Approximate values: calculated results with some random noise added.

For a N vacancy defect next to Zn at the Al position (VN–ZnAl) in AlN, we find the approximate DFT-HSE06 binding energy Eb for neutral defects (positive means attraction) to be about 4.20 eV.
Q: What is the approximate DFT-HSE06 binding energy Eb for neutral defects (positive means attraction) for a native O interstitial next to H at an interstitial site (Oᵢ–Hᵢ) in β-Ga₂O₃ (remark: the host may rearrange around H_i–O_i(0))? A: 1.47 eV.
We consider a Si vacancy defect next to Al at the Si position (VSi–AlSi) in 4H-SiC (remark: Al_Si–v_Si(0) can rearrange into a lower defect; Al_Si–v_Si can rearrange into a lower defect; v_Si can rearrange into a lower defect), for which the approximate DFT-HSE06 binding energy Eb for neutral defects (positive means attraction) is about 1.1 eV.
For a system consisting of a native O interstitial next to H at an interstitial site (Oᵢ–Hᵢ) in quartz (SiO₂) (P3₂21, #154), the approximate DFT-HSE06 binding energy Eb for neutral defects (positive means attraction) is 3.58 eV.
At the approximate DFT-HSE06 level, the binding energy Eb for neutral defects (positive means attraction) for H at an interstitial site next to a Sr vacancy defect (Hᵢ–Vac_Sr) in tetragonal SrTiO₃ (remark: sensitive to the host's soft mode; the perfect host can distort, which the reference lacks; the host may rearrange around v_Sr(0)) is about 3.43 eV.
The approximate DFT-HSE06 binding energy Eb for neutral defects (positive means attraction) for Y at the Al position next to Ca at the Al position (YAl–CaAl) in AlN is -0.4 eV.
The predicted binding energy Eb for neutral defects (positive means attraction) for an As vacancy defect next to Si at the As position (VAs–SiAs) in GaAs (remark: v_As can rearrange into a lower defect), using approximate DFT-HSE06, is 1.37 eV.
According to approximate DFT-HSE06, the binding energy Eb for neutral defects (positive means attraction) for H at an interstitial site next to Ga at the Ti position (Hᵢ–Ga_Ti) in rutile TiO₂ (remark: sensitive to the host's soft mode) equals 3.1 eV.
We consider a substitutional Sb impurity next to a substitutional P impurity (SbSi–PSi) in Si, for which the approximate DFT-HSE06 binding energy Eb for neutral defects (positive means attraction) is 0.5 eV.
When H at an interstitial site next to Zn at the Ga position (Hᵢ–Zn_Ga) in beta-Ga₂O₃ (C2/m, #12) is treated with approximate DFT-HSE06, the binding energy Eb for neutral defects (positive means attraction) is about 3.9 eV.
